Values estimated by a neural network (not simulated directly)

When ordered In₀.₇₅Ga₀.₂₅Sb₀.₄As₀.₆(1 1 1̄) (space group Pm, No. 6) is calculated with ML-RPBE, the DFT (RPBE) adsorption energy for H* is 0.4 eV.
We ran ML-DFT (r2SCAN) on the (0 0 1) surface plane of CrB (chromium boride) (space group Pnma, No. 62) and found that its energy of fluorine adsorption with the regularized-restored SCAN (r²SCAN) functional is -1.5 eV.
When intermetallic MgNi₅(1 3 1) (space group Cmmm, No. 65) is calculated with ML-RPBE, the DFT (RPBE) adsorption energy for O* is -0.3 eV.
When intermetallic La₄AgIn₁₂(1 0 0) (space group Im3̄m, No. 229) is calculated with ML-DFT (r2SCAN), the r²SCAN adsorption energy of CO is -1.1 eV.
When intermetallic LaMg₁₁(2 1 0) (space group I4₁/amd, No. 141) is calculated with ML-RPBE, the DFT (RPBE) adsorption energy for O* is -2.3 eV.
We ran an ML model of the study of adsorption in HSE06+D4 (starting from r2SCAN+rVV10's structures) on the (1 1 0) surface plane of ZnSnAs₂ (zinc tin arsenide) (space group I4̄2d, No. 122) and found that its energy of adsorption of hydrogen from D4-corrected HSE06 is -0.1 eV.
When the (2 1 0) surface plane of TiCuGe (titanium copper germanide) (space group Pnma, No. 62) is calculated with an ML model of the study of adsorption in HSE06+D4 (starting from r2SCAN's structures), the HSE06-D4 adsorption energy of OH is -1.4 eV.
When intermetallic MoFeIr₆(1 1 1) (space group P4/mmm, No. 123) is calculated with ML-RPBE, the DFT (RPBE) adsorption energy for H* is -0.5 eV.
We ran ML-RPBE on intermetallic Ca₄Cd₃Pb(1 0 0) (space group Im3̄m, No. 229) and found that its adsorption energy of OH calculated with the RPBE functional is -1.9 eV.
When intermetallic Rh₃Al(1 1 0) (space group Fm3̄m, No. 225) is calculated with ML-RPBE, the DFT (RPBE) adsorption energy for H* is -0.4 eV.
We ran ML-RPBE on intermetallic TaRu₃Ga₂(3 1 2) (space group P4/mmm, No. 123) and found that its DFT (RPBE) adsorption energy for O* is -0.9 eV.
When intermetallic Ca₂InSn₃(1 1̄ 0) (space group P1, No. 1) is calculated with an ML model of the study of adsorption in HSE06 (starting from r2SCAN's structures), the ΔE_ads(CO) at the HSE06 level is -0.5 eV.
We ran an ML model of the study of adsorption in HSE06+D4 (starting from r2SCAN's structures) on Ba₂Pd₃LaTl₂In₂(1 1 2) (space group P4̄m2, No. 115) and found that its energy of adsorption of sulfur from D4-corrected HSE06 is -2.2 eV.
When NbZnGeB₄Ru(4 1 0) (space group Pnma, No. 62) is calculated with ML-DFT (r2SCAN), the energy of hydrogen adsorption with the regularized-restored SCAN (r²SCAN) functional is -0.6 eV.
When Ga₂SbS(2 1 0) (space group P4/mmm, No. 123) is calculated with ML-RPBE, the adsorption energy of CO calculated with the RPBE functional is -0.2 eV.
We ran ML-RPBE on the (10-11) surface of VZn4Cr4Ni7 (space group R-3) and found that its adsorption energy of OH calculated with the RPBE functional is -1.0 eV.
When the (11-20) surface of Re2Ni3Pd15 (space group P-31c) is calculated with ML-RPBE, the DFT (RPBE) adsorption energy for S* is -1.8 eV.
We ran ML-RPBE on the (0 0 1) surface plane of HfScNb₅N₆ (hafnium scandium niobium nitride) (space group P4̄m2, No. 115) and found that its adsorption energy of OH calculated with the RPBE functional is -1.0 eV.
When intermetallic NiCuZnGa(1 1 0) (space group F4̄3m, No. 216) is calculated with ML-RPBE, the DFT (RPBE) adsorption energy for H* is -0.1 eV.
We ran ML-RPBE on the (10-1) surface of Pb3Nb15Se19 (space group P21/m) and found that its DFT (RPBE) adsorption energy for H* is -0.3 eV.
When the (0 0 1) surface plane of Ni₃Se₂ (nickel selenide) (space group I4/mmm, No. 139) is calculated with ML-RPBE, the DFT (RPBE) adsorption energy for H* is 0.4 eV.
We ran ML-RPBE on Co₃Sn₂SeS(011̄5) (space group R3m, No. 160) and found that its adsorption energy of CO calculated with the RPBE functional is -1.6 eV.
When SbSI(1 0 0) (space group Pnma, No. 62) is calculated with ML-RPBE, the DFT (RPBE) adsorption energy for C* is 4.8 eV.
We ran an ML model of the study of adsorption in HSE06+D4 (starting from r2SCAN's structures) on the (0 1 1) surface plane of PdSi (palladium silicide) (space group Pnma, No. 62) and found that its energy of adsorption of hydrogen from D4-corrected HSE06 is -0.8 eV.
We ran ML-RPBE on the (112̄0) surface plane of LaNi₂Si (lanthanum nickel silicide) (space group P6₃/mmc, No. 194) and found that its DFT (RPBE) adsorption energy for N* is -1.1 eV.
We ran ML-RPBE on the (0001) surface of Mg2Rh3Sn2 (space group R-3m) and found that its DFT (RPBE) adsorption energy for C* is 3.0 eV.
We ran ML-RPBE on YScAg₂Te₂O₂(0 0 1) (space group P2₁/c, No. 14) and found that its DFT (RPBE) adsorption energy for Cl* is -0.4 eV.
We ran an ML model of the study of adsorption in HSE06 (starting from r2SCAN's structures) on ordered ZrGe₀.₁₂₅Si₀.₈₇₅(2 1 0) (space group C2, No. 5) and found that its hydrogen adsorption energy calculated with the HSE06 hybrid functional is -0.4 eV.
We ran ML-RPBE on intermetallic Ta₆Nb₅W(0 1 0) (space group Immm, No. 71) and found that its DFT (RPBE) adsorption energy for Cl* is -2.2 eV.
We ran ML-RPBE on the (010) surface of CsAu4As2 (space group Cmmm) and found that its DFT (RPBE) adsorption energy for H* is 0.5 eV.
We ran ML-BEEF-vdW, on RPBE's structures on MgSiTlTe(0001) (space group R3m, No. 160) and found that its E_ads(S) from BEEF-vdW is -0.2 eV.
We ran an ML model of the study of adsorption in HSE06 (starting from r2SCAN's structures) on the (011̄2) surface plane of NiPdO₂ (nickel palladium oxide) (space group R3̄m, No. 166) and found that its oxygen adsorption energy calculated with the HSE06 hybrid functional is 3.0 eV.